Approximate values from a learned model for real and hypothetical materials:

[ML-r2SCAN+rVV10] fcc Cu(111)/cubic TiNiSn(110) interface: interface dipole potential = 0.57 eV
[ML-r2SCAN] Ca3ScIn9AgP3 [Cmc2_1]: ε_2 at 633 nm = 22.3